Machine-learning estimates, not calculations

β-Ga$_{2}$O$_{3}$, Fe$_{Ga}$–Al$_{Ga}$ complex by estimated HSE06 => complex binding energy for Al$_{Ga}$[0] + Fe$_{Ga}$[+1] ⇌ (Al$_{Ga}$-Fe$_{Ga}$)[+1] (positive if bound) 0.03 eV